Properties predicted by machine learning for real and hypothetical materials (not first-principles results)

We ran ML-HSE06, on the structure from r²SCAN on hexagonal Cs$_{3}$ReF$_{8}$ (No. 186) and found that its HSE06 electronic dielectric constant is 2.20. We ran ML-r²SCAN on monoclinic Zn$_{2}$VO$_{3}$(PO$_{4}$) (No. 8) and found that its ion-clamped dielectric constant (r²SCAN) is 3.98. We ran ML-r²SCANh on trigonal Na$_{2}$BaMg(PO$_{4}$)$_{2}$ (No. 147) and found that its ε$_{inf}$ is 2.65. When trigonal La$_{2}$WO$_{6}$ (No. 150) is calculated with ML-r²SCAN, the ε$_{inf}$ is 4.45. We ran ML-r²SCAN on orthorhombic PbSiO$_{3}$ (No. 61) and found that its ion-clamped dielectric constant (r²SCAN) is 3.68. When tetragonal Al$_{2}$GeTe (No. 122) is calculated with ML-r²SCAN, the ion-clamped dielectric constant (r²SCAN) is 10.1. We ran ML-r²SCAN on tetragonal ordered Cd$_{0.2}$Zn$_{0.8}$Se (No. 119) and found that its ion-clamped dielectric constant (r²SCAN) is 6.44. When Li2Te (Fm-3m) is calculated with ML-r²SCAN, the ε$_{inf}$ is 4.56. When tetragonal Nd$_{8}$Cr$_{7}$Ag$_{6}$OsO$_{32}$ (No. 115) is calculated with ML-HSE, the ε$_{inf}$ is 6.03. We ran ML-HSE on BaCN2 (C2/c) and found that its ε$_{inf}$ is 3.21. When monoclinic LiGeNbO$_{5}$ (No. 14) is calculated with ML-HSE, the ε$_{inf}$ is 3.62. When Cu2Ni2SF6 (Fd-3m) is calculated with ML-HSE, the ε$_{inf}$ is 3.26. We ran ML-HSE06, on the structure from r²SCAN+U on cubic ordered Ba$_{0.5}$Sr$_{0.5}$TiO$_{3}$ (No. 225) and found that its ε$_{inf}$ is 5.41. We ran ML-HSE on orthorhombic ScGaAl$_{2}$O$_{6}$ (No. 33) and found that its ε$_{inf}$ is 3.39. When tetragonal BaPr$_{2}$ZnS$_{5}$ (No. 140) is calculated with ML-r²SCAN, the ε$_{inf}$ is 6.48. We ran ML-r²SCAN0 on Ba2Zr2B4S3O9 (R-3) and found that its ε$_{inf}$ is 3.47. When hexagonal PrAlO$_{3}$ (No. 194) is calculated with ML-r²SCAN, the ion-clamped dielectric constant (r²SCAN) is 3.98. We ran ML-r²SCAN on orthorhombic LiTa$_{2}$O$_{4}$N (No. 63) and found that its ε$_{inf}$ is 4.72. We ran ML-HSE on triclinic Sm$_{2}$Mg(PO$_{4}$)$_{2}$·2H$_{2}$O (No. 2) and found that its ε$_{inf}$ is 2.91. We ran ML-r²SCAN on orthorhombic AlInAgSO$_{6}$ (No. 18) and found that its ε$_{inf}$ is 3.45. When rhombohedral ordered Bi$_{2}$Sb$_{4}$Te$_{4.5}$S$_{4.5}$ (No. 148) is calculated with ML-r²SCAN and HSE06, the ε$_{inf}$ is 17.8. We ran ML-r²SCAN+U and HSE06 on trigonal YCr(PO$_{4}$)$_{2}$ (No. 147) and found that its ε$_{inf}$ is 3.18. We ran ML-HSE on vacancy-ordered double perovskite rubidium hexaiodopalladate and found that its ε$_{inf}$ is 6.97. We ran ML-r²SCANh on orthorhombic Hf$_{3}$Se$_{3}$N$_{2}$ (No. 63) and found that its ε$_{inf}$ is 7.72.